Within ML-r2SCAN, Ru2Ba6KCsO12 (R-3c) is found to have a volume dependence of the magnetic moment, ∂ln m/∂ln V of 0.1.